However they are worded, all statements below give machine-learned estimates of the named method's results, not calculations or measurements. Some random noise has been added.

Entry for In on a host lattice site at the Si(111) face beneath a layer of PdCu3 (remark: an idealized interface): estimated r²SCAN dopant segregation energy = -1.5 eV.
Turning to In substituting for Si at the interface of Ca on Si(111) (remark: an idealized interface), the estimated r²SCAN segregation energy (negative when the best interface site is more stable than a site inside the semiconductor) amounts to -1.3 eV.
Estimated r²SCAN puts the energy of segregation (dopant at the optimal interface site minus dopant in the semiconductor) for P on a host lattice site at the Si(001) face beneath a layer of Au2Ga (remark: an idealized interface) at -1.0 eV.
Based on estimated r²SCAN, the bulk-to-interface transfer energy (dopant energy at the best interface site minus that in the semiconductor) for an interface between V3Si and Si(110) containing an interstitial Nb atom (remark: an idealized interface) is estimated at -2.03 eV.
Evaluating the segregation energy (energy change on moving the dopant from inside the semiconductor to its most stable interface site) for interstitial Fe in the interfacial region of Y/Ge(001) (remark: an idealized interface) with estimated r²SCAN gives -1.9 eV.
Estimated r²SCAN puts the dopant segregation energy (positive if the dopant prefers the semiconductor interior to every interface site) for a substitutional Te atom at the buried interface of a-HfTiO4-covered Si(001) (remark: an idealized interface; a learned potential made the glass) at about -1.0 eV.
Evaluating the dopant segregation energy (positive if the dopant prefers the semiconductor interior to every interface site) for a substitutional Se atom located at the SiGe(110)/Mn5Ge3 boundary (remark: an idealized interface) with estimated r²SCAN gives about -2.23 eV.
Here the energy of segregation (dopant at the optimal interface site minus dopant in the semiconductor) for the Li interstitial at an interface site in the Ni3Ge/Ge(111) stack (remark: an idealized interface) is given by estimated r²SCAN as -0.7 eV.
Using estimated r²SCAN, we find that the dopant segregation energy for one Pd atom in an interstitial position at the interface that Si(001) forms with Ti (hcp) (remark: an idealized interface) is about -2.3 eV.
At the estimated r²SCAN level, the segregation energy per atom (most stable interface position minus a position inside the semiconductor) for the S interstitial at the interface that SiGe(001) forms with W (remark: an idealized interface) is -1.2 eV.
Density functional theory with estimated r²SCAN puts the segregation energy per atom (most stable interface position minus a position inside the semiconductor) for Li at an interstitial site at the plane of contact between Hf5Ge3 and SiGe(110) (remark: an idealized interface) at about -0.08 eV.
If you need the dopant segregation energy (best interface site relative to the semiconductor interior, negative if the interface is preferred) for an interface between a-Al2Mg2O5 and Si(001) containing the F interstitial (remark: an idealized interface; a learned potential made the glass), estimated r²SCAN gives -2.20 eV.
